Machine-learning estimates, not calculations

With ML-predicted r2SCAN+rVV10, we obtain for P6/mmm YCo5(10-10) on Pm-3n V3Sb(100) a work of interfacial separation of 4.54 J/m2. With ML-predicted r2SCAN+rVV10, we obtain for I4/mmm In(001) on Pnma BiCuS2(001) (remark: this method failed a lab check: work of separation) a work of interfacial separation of 0.61 J/m2. With ML-predicted r2SCAN+rVV10, we obtain for Ta(110) on top of Pt-terminated PtCoO2(0001) (remark: this method has passed no lab check, and failed one on pairs that react) a work of separation (WoS) of 7.09 J/m2. With ML-predicted r2SCAN+rVV10, we obtain for R3m ZrCl2(0001) on R-3 CaPtF6(01-12) a work of interfacial separation of 0.33 J/m2. With ML-predicted r2SCAN+rVV10, we obtain for P-6m2 ZrTe(11-20) on Cmcm TaB(010) a work of interfacial separation of 3.15 J/m2. Calculations on a WB(001)/PrOI(001) junction with ML-predicted r2SCAN+rVV10 (remark: this method failed a lab check: work of separation) yield a work of interfacial separation of 0.27 J/m2. Calculations on Tl(0001) on top of B-terminated Mo2B(001) with ML-predicted r2SCAN+rVV10 (remark: this method has passed no lab check, and failed one on pairs that react) yield a work of separation (WoS) of 1.58 J/m2. With ML-predicted r2SCAN+rVV10, we obtain for a CaCl2(110)/RbSmSe2(10-14) junction a work of interfacial separation of 0.63 J/m2. Calculations on a RuAl(100)/ZrRh3(111) junction with ML-predicted r2SCAN+rVV10 yield a work of interfacial separation of 4.7 J/m2. With ML-predicted r2SCAN+rVV10, we obtain for P-6m2 WC(11-20) on R-3m Sr3V2O8(01-12) (remark: this method failed a lab check: work of separation) a work of interfacial separation of 1.26 J/m2. Calculations on an InTe(100)/Ta2Se3(10-1) junction with ML-predicted r2SCAN+rVV10 yield a work of interfacial separation of 0.47 J/m2. Calculations on Li(110) on top of PtCoO2(01−12) with ML-predicted r2SCAN+rVV10 (remark: this method has passed no lab check, and failed one on pairs that react) yield a work of separation (WoS) of 2.65 J/m2. Calculations on a Ti6O(0001)/LaPd3(111) junction with ML-predicted r2SCAN+rVV10 yield a work of interfacial separation of 3.73 J/m2. With ML-predicted r2SCAN+rVV10, we obtain for a MgCl2(0001)/K2S(111) junction a work of interfacial separation of 0.14 J/m2. With ML-predicted r2SCAN+rVV10, we obtain for a Tm(10-11)/RuB2(110) junction a work of interfacial separation of 4.2 J/m2. Calculations on a V3Si(100)/IrO2(100) junction with ML-predicted r2SCAN+rVV10 yield a work of interfacial separation of 5.5 J/m2.